| Compound | Space group | Case | Functional | Remark | Result |
|---|---|---|---|---|---|
| interface between Ni(111) and SiC(11−20) (4H type) | - | - | ML-r2SCAN+rVV10 | this method failed a lab check | work of separation (WoS) 3.38 J/m^2 |
| rubidium magnesium fluoride | P6_3/mmc, No. 194 | S_F | ML-DFT-HSE06 | further charges may be stable | ε(+1/0) − E_v 2.92 eV |